ML-r2SCAN meta-GGA gives Gd3NiGaS7 (space group P63) a predicted band gap of 1.6 eV. ML-r2SCAN meta-GGA gives NaIrPbH6 (space group F-43m) a predicted band gap of 2.4 eV. ML-r2SCAN meta-GGA predicts that Sr2Cd3ZnO6 (space group C2) has a predicted band gap of 1.2 eV. ML-r2SCAN meta-GGA gives SrZnGa3 (space group Pmm2) a predicted band gap of 0.0 eV. ML-r2SCAN meta-GGA predicts that CoCrN2 (space group C2/c) has a predicted band gap of 0.0 eV. ML-r²SCANh predicts that Ba3MgZr4(AsO4)8 (space group Cm) has a predicted band gap of 5.7 eV. ML-r2SCAN meta-GGA gives ZrAuGaSn (space group Pmmm) a predicted band gap of 0.0 eV. ML-r²SCAN+rVV10 gives Sr2CdBiSb (space group Cmc21) a predicted band gap of 0.5 eV.